Note: every value here is a machine-learned estimate of the named method's result; none was calculated or measured. Some random noise has been added.

Within estimated HSE06, the defect-pair binding energy (all species neutral, positive for attraction) for the Hf_Ge substitutional defect adjacent to an interstitial Pt atom in SiGe comes to 2.6 eV.
Method: estimated r2SCAN+rVV10; property: separation energy per unit area (after relaxation, impurity kept on the side that minimizes the energy); structure: the Be(0001)/MoB2(10-14) (rhombohedral MoB2 structure) boundary decorated with 0.12 ML of Ti (remark: this method has passed no lab check, and failed one on pairs that react); value: 2.3 J/m².
The estimated HSE06 value of the neutral binding energy (referenced to the two isolated neutral defects, positive if pairing is favoured) for one As atom in place of a host Zn atom directly beside a single Cr atom replacing Zn in ZnSe is 1.1 eV.
Within the estimated HSE06 approximation, the binding energy (energy released when two neutral defects form a neutral pair) for Sb substituting for Se immediately neighbouring one Te atom in place of a host Se atom in ZnSe takes the value about 0.3 eV.
If you need the neutral-pair binding energy for one Bi atom in place of a host Ge atom next to substitutional Na on the Ge site in SiGe, ordered as zinc blende (the real alloy is random), estimated HSE06 gives 1.79 eV.
[estimated r2SCAN] The interface segregation energy (lowest-energy interface site minus semiconductor bulk site) for the P-on-Ge substitution at the interface of Hf3Si2 on Ge(111) (remark: an idealized interface) is -1.9 eV.
The solute segregation energy (energy with the dopant at its preferred interface site less that with it in the semiconductor) obtained with estimated r2SCAN for one Li atom in an interstitial position at the interface of Ti2Pd (relaxed from COD 1522585) on Ge(111) (remark: an idealized interface) is -0.2 eV.
We consider an interstitial Zn atom at the interface of BaSi on Si(001) (remark: an idealized interface), for which the estimated r2SCAN interface segregation energy (lowest-energy interface site minus semiconductor bulk site) is about -1.99 eV.
System: TiN(001) in contact with ζ-Fe2N-type V2C(110) across an interface containing O at 0.17 monolayer coverage (remark: not checked against measurements); functional: estimated r2SCAN; work of separation (relaxed, with the impurity staying on whichever surface gives the lower energy): 1.2 J/m2.
Based on estimated r2SCAN, the interface segregation energy (lowest-energy interface site minus semiconductor bulk site) for a single P atom replacing Si at the plane of contact between ScGe (CrB type) and Si(001) (remark: an idealized interface) is estimated at about -1.1 eV.
The table lists the estimated HSE06 defect-pair binding energy (all species neutral, positive for attraction) for the Fe interstitial in the first coordination shell of the C interstitial in Cu2O as about 2.39 eV.
The table lists the estimated r2SCAN+rVV10 relaxed work of separation (impurity left on the energetically preferred surface) for the Au(111)/corundum-type Ga2O3(11-20) interface with 3.9e14 atoms/cm² of N (remark: this method failed a lab check: a work of adhesion's change between two substrates) as 0.7 J/m².
Within the estimated r2SCAN approximation, the relaxed work of adhesion for the Au(001)/rock salt-type MgO(001) stack with Mn impurities at 6.3e14 cm⁻² between the layers (remark: not checked against measurements) takes the value about 1.28 J/m2.
Estimated r2SCAN | the interface between Fe(110) and caesium chloride-type RuSi(110) containing Cl impurities at 5.6e14 cm⁻² (remark: not checked against measurements) | work of separation (relaxed, with the impurity staying on whichever surface gives the lower energy) | 0.24 J/m2
For the nearest-neighbour configuration of an interstitial B atom and substitutional Fe on the Si site in SiGe, the binding energy (separated minus paired, all defects neutral) expected from estimated HSE06 is 3.3 eV.
